Calculated results with some random noise added

Compound  Space group  Case  Theory  Remark  Result
monoclinic HfO2  P21/c  nearest-neighbour pair of the H interstitial and one N atom in place of a host O atom  approximate HSE06  -  binding energy of the complex formed via N_O(-1) + H_i(-1) → N_O–H_i(-2) -0.06 eV
4H-SiC  -  single Ge atom replacing Si paired with the B_C substitutional defect at nearest-neighbour distance  approximate HSE06  -  pair binding energy (B_C(0) + Ge_Si(0) → B_C–Ge_Si(0)) 0.28 eV
HfZrO4  Pc  Ta on Hf's site next to a vacancy of Zr, an ordered alloy  approximate HSE06  the host may rearrange around Ta_Hf–v_Zr(0); Ta_Hf–v_Zr can rearrange into a lower defect; the host may rearrange around v_Zr(-1); v_Zr can rearrange into a lower defect  defect-pair binding energy for Ta_Hf(+1) + v_Zr(-1) → Ta_Hf–v_Zr(0) 0.56 eV